# Neural-network predictions for known or invented materials (not simulated directly)

When the NbNi3/Ge (110) interface is calculated with ML-DFT-r2SCAN, the interfacial energy is 0.69 J m⁻².
We ran ML-DFT-r2SCAN on Hf2Cu on ZnTe(001) and found that its interfacial energy is 0.39 J m⁻².
We ran ML-DFT-r2SCAN on MnSi on ZnTe(001) and found that its interfacial energy is 2.20 J m⁻².
We ran ML-DFT-r2SCAN on the NbN/6H-SiC (0001) interface and found that its interfacial energy is -0.13 J m⁻².
We ran ML-DFT-r2SCAN on the TaS2/N-terminated diamond (001) interface and found that its interfacial energy is 3.04 J m⁻².
When YPd3 on SiGe(110) is calculated with ML-DFT-r2SCAN, the interfacial energy is 0.03 J m⁻².
When the WGe2/AlN (10-10) interface is calculated with ML-DFT-r2SCAN, the interfacial energy is 2.42 J m⁻².
We ran ML-DFT-r2SCAN on the ZrCu5/AlGaAs2 (110) interface and found that its interfacial energy is 0.68 J m⁻².